ML-r2SCAN+rVV10 gives PtPS (Pbcn) (temperature: 300) an isotropic average of the lattice thermal conductivity tensor at room temperature without isotopic disorder (phonon Boltzmann equation, r2SCAN meta-GGA) of 35 W/m·K. ML-r2SCAN+rVV10 gives cubic BAs(100)/layered LiNbO2(0001) (remark: this method failed a lab check) a work of separation of 0.97 J/m². ML-r2SCAN+rVV10 gives amorphous Zn0.06Se0.94 (remark: a learned potential made the glass) a ΔE_f of 0.02 eV per atom. ML-r2SCAN+rVV10 predicts that HfPtSe4 (P-3m1, No. 164) (temperature: 300) has an isotropic average of the lattice thermal conductivity tensor at room temperature without isotopic disorder (phonon Boltzmann equation, r2SCAN meta-GGA) of 16.0 W/m·K. ML-r2SCAN meta-GGA gives a (213)-oriented ZrMo4Si surface (P42/mmc, No. 131) a work function φ of 4.01 eV. ML-r2SCAN meta-GGA gives amorphous Si61Al39 oxynitride with 19% N (remark: a learned potential made the glass) a formation energy E_f of -2.57 eV per atom. ML-r2SCAN+rVV10 with HSE06 band edges gives P21/m Bi2In4S9(001) on Cmce Bi2TeO6(010) a ΔE_v (Bi2In4S9 relative to Bi2TeO6) of 1.26 eV. ML-r2SCAN meta-GGA gives a (2-1-12)-oriented Zr6C surface (P-31m, No. 162) a work function φ of 3.43 eV. ML-r2SCAN+rVV10 with HSE06 band edges gives N on Te's site in Zn2TeS (P-4m2) (in the growth that favours it most) (remark: further charges may be stable) a defect formation energy at mid-gap of 1.38 eV. ML-r2SCAN meta-GGA predicts that La2Co2In (Immm) has a shear modulus of 20.4 GPa. an ML model of a dielectric-dependent hybrid+SOC gives SrZrxSn1−xO3 (x = 0.5)/LaScO3, pseudomorphic on KTaO3(001) (remark: this method failed a lab check) a ΔE_c (LaScO3 relative to SrZr0.5Sn0.5O3) of 0.08 eV. ML-r2SCAN meta-GGA predicts that TaW2Ge (P4/nmm) has an estimated electronic band gap of 0.00 eV.